Surrogate-model predictions for possibly hypothetical materials (not first-principles results)

With ML-HSE06, we obtain for Mg3SrP2N6 (P-3m1, trigonal) a clamped-ion dielectric permittivity ε(∞) of 4.0.
Calculations on RbTeF5 (Pbcm, orthorhombic) with ML-HSE06 yield a clamped-ion dielectric permittivity ε(∞) of 2.1.
With ML-HSE06, we obtain for CsNaIn2Te4 (P4/ncc, tetragonal) a clamped-ion dielectric permittivity ε(∞) of 6.4.
Calculations on YCoB2O6 (P212121, orthorhombic) with ML-r2SCANh yield a clamped-ion dielectric permittivity ε(∞) of 4.2.
Calculations on BaSn2O5 (I-4m2, tetragonal) with ML-r2SCAN yield a clamped-ion dielectric permittivity ε(∞) of 3.9.
With ML-r2SCAN+U and HSE06, we obtain for Sr2Zn2CuO6 (P-1) a clamped-ion dielectric permittivity ε(∞) of 4.7.
With ML-HSE06, we obtain for KHC4S4F2 (P-1, triclinic) a clamped-ion dielectric permittivity ε(∞) of 3.1.
With ML-r2SCAN, we obtain for CaCuSb4Se6S2 (I212121, orthorhombic) a r2SCAN-calculated ε_inf of 14.
With ML-HSE06, we obtain for MgAlF5 (Immm, orthorhombic) a clamped-ion dielectric permittivity ε(∞) of 1.9.
With ML-HSE06, we obtain for Pr(IrO3)Cl (P-1, triclinic) a clamped-ion dielectric permittivity ε(∞) of 5.8.
Calculations on SrSn(CoO3)2 (R-3) with ML-HSE06 yield a clamped-ion dielectric permittivity ε(∞) of 4.0.
With ML-HSE06, we obtain for NaEu2Mg2HF8 (P-1, triclinic) a clamped-ion dielectric permittivity ε(∞) of 2.4.
Calculations on Y3GaO6 (R-3, rhombohedral) with ML-HSE06, on the structure from r2SCAN yield an ion-clamped dielectric constant from the HSE06 hybrid functional of 3.6.
With ML-r2SCAN, we obtain for Sc4Cu3Bi6Sb3S21 (Pmn21, orthorhombic) a r2SCAN-calculated ε_inf of 10.
Calculations on ScAs (F-43m, cubic) with ML-HSE06, on the structure from r2SCAN+rVV10 yield an ion-clamped dielectric constant from the HSE06 hybrid functional of 7.0.
Calculations on Ca5Cd2SnBr16 (Cm) with ML-HSEsol yield a clamped-ion dielectric permittivity ε(∞) of 3.4.